ML estimates for known or invented materials (not calculations)

- SrGaPO in P63mc, no. 186: ML-DFT-HSE06 electronic polarisability 11 Å³ per formula unit
- strontium peroxide (SrO2) in I4/mmm, no. 139: ML-DFT-HSE06 birefringence 0.08
- ZnC2Cl4F4 in I-43m, no. 217: ML-DFT-r2SCAN widest phononic band gap 508 1/cm
- Co12Ga3Ge in R-3m, no. 166: ML-DFT-r2SCAN θ_Debye 436 K
- MgGe6PdS8 in Imma, no. 74: ML-r²SCAN+rVV10 imaginary part of the dielectric constant due to interband transitions at 0.75 eV 12
- Dy2Bi4IClO8 in Pmc21: ML-DFT-r2SCAN hole Fröhlich parameter αh 3.0
- Rb3NaFe2Sn2 in P1, no. 1: ML-r²SCAN shifted to the HSE06 gap direct absorption onset at α = 10 μm⁻¹ 1.8 eV
- C14H18Cl2InN2 in P-4b2, no. 117: ML-r²SCAN+rVV10 shifted to the HSE06 gap Abbe value 25